Surrogate-model predictions

Compound; Symmetry; Case; Functional; Result
monoclinic ZrO2; -; diffusing Ti interstitials carrying total charge +1; ML-estimated HSE06; diffusion barrier 2.71 eV
4H-SiC; -; N_int in charge state +3; ML-r2SCAN; energy barrier for diffusion (excluding formation) 1.67 eV
hexagonal La₂O₃; P-3m1; interstitial vanadium diffusion, charge state +1; surrogate DFT-HSE06; migration barrier 1.42 eV
InP; F-43m; diffusing Au interstitials carrying total charge +1, zinc-blende; estimated r2SCAN; energy barrier for diffusion (excluding formation) 0.7 eV